# Predictions of a model fitted to DFT (not calculations)

Cs6Ta2TeO12 [Pm]
functional: ML-r²SCAN+rVV10
effective mass of a hole (m*$_{h}$): 14.4 m₀

I$\bar{4}$2d CuInSe$_{2}$ (101)/Fm$\bar{3}$m RbBr (100) stack
functional: ML-r²SCAN+rVV10
remark: this method failed a lab check
work of separation: 0.21 J/m²

Ba21InSi14P29 [I-4]
functional: ML-HSE06
predicted band-gap energy: 1.15 eV

monoclinic LaSnP$_{3}$ [No. 14], (010) slab, from the bulk band edges
functional: ML-HSE06
VBM depth below vacuum: 4.42 eV

interface between Pd (001) and N-ended Ta$_{2}$N (11$\bar{2}$1)
functional: ML-r²SCAN+rVV10
remark: this method failed a lab check
work of separation: 3.17 J/m²

amorphous Ta52Al30Si18 oxide
functional: ML-r2SCAN
remark: a learned potential made the glass
formation energy E$_{f}$: -2.98 eV atom⁻¹

AuZn2Bi [P4/mmm], (113) surface
functional: ML-r²SCAN+rVV10
electron work function: 4.30 eV

rhombohedral BaCo [No. 166], (10$\bar{1}$4) slab
functional: an ML model of the study of adsorption in HSE06+D4 (starting from r²SCAN's structures)
ΔE_H* (HSE06+D4): -0.67 eV

Nd5Ag2Bi [I4/mcm]
functional: ML-r2SCAN
E$_{form}$: -0.44 eV atom⁻¹

In$_{0.125}$Ga$_{0.875}$As$_{0.8125}$P$_{0.1875}$/GaP$_{0.8125}$As$_{0.1875}$ heterojunction, pseudomorphic on In$_{0.75}$Al$_{0.25}$P(001)
functional: ML-HSE06 with spin–orbit coupling
remark: this method failed a lab check
conduction band step from In$_{0.125}$Ga$_{0.875}$As$_{0.8125}$P$_{0.1875}$ to GaAs$_{0.1875}$P$_{0.8125}$: 0.19 eV

P21/c La2Si2O7(011) on P-43m Cu3TaTe4(110)
functional: ML-r²SCAN+rVV10 with HSE06 band edges
valence band step from Cu$_{3}$TaTe$_{4}$ to La$_{2}$Si$_{2}$O$_{7}$: -2.18 eV

orthorhombic EuLuCuS$_{3}$ [No. 63], (111) slab
functional: ML-r²SCAN+rVV10
surface energy: 0.85 J/m²

tetragonal Ba$_{6}$Cu$_{3}$Br$_{4}$O$_{6}$F$_{2}$ [No. 139]
functional: ML-PBEsol+U
static dielectric constant κ: 15.0

tetragonal Ba$_{2}$SrZn$_{6}$In$_{3}$Ag$_{3}$ [No. 139]
functional: ML-PBEsol
predicted band-gap energy: 0.00 eV

4H-SiC (0001)/YGa$_{6}$ interface
functional: ML-r²SCAN with HSE06 band edges
remark: this method failed a lab check
electron barrier height: 1.16 eV

amorphous Y76Si24 oxide
functional: ML-r2SCAN
remark: a learned potential made the glass
low-frequency dielectric constant: 15.1

orthorhombic Tl$_{2}$MgTe$_{2}$ [No. 72]
functional: ML-r²SCAN+rVV10
conduction-band effective mass: 0.35 m₀

hexagonal ordered Y$_{5}$Ge$_{1.5}$Si$_{1.5}$ [No. 189], (11$\bar{2}$0) slab
functional: ML-r2SCAN
surface energy: 1.30 J/m²

monoclinic Pb$_{4}$Se$_{3}$SN$_{8}$ [No. 4]
functional: ML-r²SCAN+rVV10
effective mass of a hole (m*$_{h}$): 1.27 m₀

tetragonal Cs$_{5}$MnSi$_{2}$Ag$_{4}$Se$_{10}$ [No. 113], (111) slab
functional: ML-r²SCAN+rVV10
surface energy: 0.35 J/m²

CsLi2TaSi4O12 [P-1]
functional: ML-r²SCAN0
remark: without LO-TO splitting
maximum zone-center phonon frequency (no LO-TO splitting): 1193 cm⁻¹

orthorhombic Fe$_{4}$Al$_{3}$Y [No. 51]
functional: ML-HSE06
predicted band-gap energy: 0.00 eV

crystalline Sr$_{3}$Y–amorphous Al$_{2}$O$_{3}$ interface
functional: ML-r2SCAN
remark: a learned potential made the glass
work of adhesion W$_{ad}$ for rigid separation: 3.13 J/m²

tetragonal MgFe$_{2}$Rh$_{4}$In [No. 123]
functional: ML-r2SCAN
bulk modulus K: 186 GPa

orthorhombic Ta$_{2}$Mn$_{4}$Bi$_{3}$Sb$_{3}$ [No. 71]
functional: ML-r2SCAN
electrical resistivity at 300 K: 89 uOhm cm

RbLaS2(10-11) (R-3m) on WN(0001) (P-6m2), fit 3
functional: ML-r²SCAN+rVV10
remark: this method failed a lab check
work of separation: 1.64 J/m²

amorphous SiN$_{0.52}$O$_{1.22}$–1L-MoTe$_{2}$ interface
functional: ML-r²SCAN with hybrid band edges
remark: a learned potential made the glass; this method failed a lab check
conduction band offset (barrier for electrons): 2.07 eV

orthorhombic Ca$_{3}$GaSb$_{3}$ [No. 64]
functional: ML-HSE06
G: 22.1 GPa

Tb3TmGa2O9 [No. 2]
functional: ML-HSE06, on the structure from r²SCAN
ε$_{∞}$ (HSE06): 3.82

Fm-3m Cu(110) on P-1 Ca2V2O7(101)
functional: ML-r²SCAN+rVV10 with HSE06 band edges
remark: this method failed a lab check
electron barrier height: 0.60 eV

Hf$_{0.57}$La$_{0.24}$Sr$_{0.19}$O$_{1.69}$ glass
functional: ML-r²SCAN+rVV10
remark: a learned potential made the glass
ΔE$_{f}$: -3.69 eV atom⁻¹

1L-SnSe/Sn (101) interface
functional: ML-r²SCAN+rVV10
work of adhesion W$_{adh}$ for rigid separation: 0.54 J/m²